Surrogate-model predictions

Formula; Functional; Remark; Work of separation [J/m²]
Fd-3m LaPt2(111) on P212121 BaSiO3(001); ML-estimated r2SCAN+rVV10; this method failed a lab check: work of separation; 1.13
Fm-3m ZrN(100) on I-42d AgAlS2(103); ML-estimated r2SCAN+rVV10; this method failed a lab check: work of separation; 1.26
La2O3(0001) (P-3m1) on a BAs(110) (F-43m) substrate; ML-estimated r2SCAN+rVV10; -; 1.27
ScB2(10-11) (P6/mmm) on a PtSi(100) (Pnma) substrate; ML-estimated r2SCAN+rVV10; -; 3.14
W(100) (Pm-3n) on a K2S3(010) (Cmc21) substrate; ML-estimated r2SCAN+rVV10; this method failed a lab check: work of separation; 3.23
BiOF(001) (P4/nmm) on a 4H SiC(11-20) substrate; ML-estimated r2SCAN+rVV10; -; 1.99
PtGe2(110) (Pnnm) on a ZrAl3(001) (I4/mmm) substrate; ML-estimated r2SCAN+rVV10; -; 2.06
Imm2 Cu2SnTe3(010) on Im-3m Cs(100); ML-estimated r2SCAN+rVV10; -; 1.41
ZnO(10-10) (P63mc) on a NbBO4(100) (I41/amd) substrate; ML-estimated r2SCAN+rVV10; -; 0.98
Cs2S(100) (Pnma) on a 4H SiC(11-20) substrate; ML-estimated r2SCAN+rVV10; -; 0.54
KErS2(0001) (R-3m) on a PbTiO3(100) (P4mm) substrate; ML-estimated r2SCAN+rVV10; -; 0.47
WS2(0001) (P63/mmc) on a BiOI(001) (P4/nmm) substrate; ML-estimated r2SCAN+rVV10; -; 0.26
KYS2(10-14) (R-3m) on a ZnSe2(110) (Pa-3) substrate; ML-estimated r2SCAN+rVV10; -; 0.6
Ti3InN(100) (Pm-3m) on a PdTe(0001) (P63/mmc) substrate; ML-estimated r2SCAN+rVV10; -; 2.95
ScPd3(111) (Pm-3m) on a Rb2O(111) (Fm-3m) substrate; ML-estimated r2SCAN+rVV10; this method failed a lab check: work of separation; 0.65
LuIr2(111) (Fd-3m) on an AgCl(100) (Fm-3m) substrate; ML-estimated r2SCAN+rVV10; this method failed a lab check: work of separation; 2.41
Cu(001)/Al-terminated Nb2AlC(0001); ML-estimated r2SCAN+rVV10; this method has passed no lab check, and failed one on pairs that react; 3.66
W(110) (Im-3m) on a CsF(100) (Fm-3m) substrate; ML-estimated r2SCAN+rVV10; this method failed a lab check: work of separation; 0.32
P63/mmc Ti2GaC(0001) on P63/mmc K3Bi(0001); ML-estimated r2SCAN+rVV10; this method failed a lab check: work of separation; 0.79
SiS2(100) (Ibam) on a Na2Se(111) (Fm-3m) substrate; ML-estimated r2SCAN+rVV10; -; 0.15
Pm-3n Mo3Ge(100) on Pn-3m Ag2O(100); ML-estimated r2SCAN+rVV10; this method failed a lab check: work of separation; 3.88
Fm-3m Au(100) on P4/nmm TmOI(001); ML-estimated r2SCAN+rVV10; this method failed a lab check: work of separation; 0.52
PtSn2(111) (Fm-3m) on a FeBO3(0001) (R-3c) substrate; ML-estimated r2SCAN+rVV10; this method failed a lab check: work of separation; 1.07
YNi2(111) (Fd-3m) on a ZrO2(110) (Fm-3m) substrate; ML-estimated r2SCAN+rVV10; this method failed a lab check: work of separation; 2.35
Nb2GaC(0001) (P63/mmc) on a Pd2Si(11-21) (P-62m) substrate; ML-estimated r2SCAN+rVV10; -; 4.08
P63/mmc AlTi4N3(0001) on Pm-3m TbZn(111); ML-estimated r2SCAN+rVV10; -; 3.31
Fm-3m TbAs(100) on P21/c Ag2SiS3(001); ML-estimated r2SCAN+rVV10; this method failed a lab check: work of separation; 0.72
Fm-3m Co2MnSi(110) on P-3m1 CaCd2Sb2(0001); ML-estimated r2SCAN+rVV10; this method failed a lab check: work of separation; 1.69
YSe(100) (Fm-3m) on a Nb5B6(010) (Cmmm) substrate; ML-estimated r2SCAN+rVV10; -; 2.06
Mo3Si(100) (Pm-3n) on a Fe2O3(10-11) (R-3c) substrate; ML-estimated r2SCAN+rVV10; this method failed a lab check: work of separation; 3.15
TaB(010) (Cmcm) on an Ag3PS4(100) (Pmn21) substrate; ML-estimated r2SCAN+rVV10; this method failed a lab check: work of separation; 3.09
LuRh2(110) (Fd-3m) on a Sc2S3(001) (Fddd) substrate; ML-estimated r2SCAN+rVV10; this method failed a lab check: work of separation; 1.98